Machine-learning estimates, not calculations

| compound | functional | remark | interfacial work of separation [J/m^2] |
|---|---|---|---|
| YRh2 (100) [Fd-3m]/WB2 (0001) [P6_3/mmc] | ML-r²SCAN+rVV10 | - | 4.5 |
| Ti2AlN (0001) [P6_3/mmc]/Mg (10-11) [P6_3/mmc] | ML-r²SCAN+rVV10 | - | 2.75 |
| Cu (100) [Fm-3m]/SrS2 (100) [I4/mcm] | ML-r²SCAN+rVV10 | this method failed a lab check: work of separation | 1.49 |
| AlP (100) [F-43m]/Xe (100) [Fm-3m] | ML-r²SCAN+rVV10 | - | 0.18 |
| WSi2 (001) [I4/mmm]/RuGe (100) [P2_13] | ML-r²SCAN+rVV10 | this method failed a lab check: work of separation | 3.91 |
| BiO2 (100) [C2/c]/CaPdF6 (01-12) [R-3] | ML-r²SCAN+rVV10 | - | 0.4 |
| PtCoO2 (01-12) [R-3m]/ZrO2 (110) [Fm-3m] | ML-r²SCAN+rVV10 | this method failed a lab check: work of separation | 1.49 |
| Ca (110) [Fm-3m]/YScO3 (110) [Pnma] | ML-r²SCAN+rVV10 | this method failed a lab check: work of separation | 1.48 |